# Learned estimates of DFT results for possibly hypothetical materials (not first-principles results)

Compound; Space group; Functional; Shear modulus [GPa]
Ti4VPd; C2/m; ML-r2SCAN meta-GGA; 55